Estimates, from a fitted model

Columns: ML-estimated energy gap [eV]; ML-estimated Debye temperature [K]
Sn0.97Ni0.03O2, 3.75 549
PbTe<sub>0.55</sub>Se<sub>0.35</sub>S<sub>0.09</sub>O<sub>0.01</sub>, 0.32 166
CrH<sub>12</sub>C<sub>3</sub>N, 4.01 359
Li4Pb4Au2O9, 2.13 236
KSmSiSe4, 2.60 187
Ca<sub>2</sub>GdO<sub>6</sub>Sb, 4.19 481
Ti<sub>0.99</sub>Sb<sub>0.01</sub>O<sub>2</sub>, 3.21 756
Al0.9Ga0.1As0.84Sb0.16, 1.80 361
LaO<sub>12</sub>P<sub>3</sub>Sr<sub>3</sub>, 7.35 462
Si0.97Sn0.03S2, 3.37 260
Ba<sub>3</sub>Te<sub>4</sub>, 1.22 156
BaFeMo<sub>3</sub>O<sub>8</sub>, 0.88 413
cubic Al<sub>0.2</sub>In<sub>0.8</sub>As (F-43m, #216), 0.83 261
Lu1.5Tm0.5CdS4, 2.54 236
BaMg2N2, 2.32 447
FeGd<sub>2</sub>InO<sub>6</sub>, 2.45 431